{"formula": "VRh3(110)/MoP(10-11)", "xc": "ML-r²SCAN+rVV10", "remark": "this method failed a lab check", "W_sep [J/m2]": 4.63}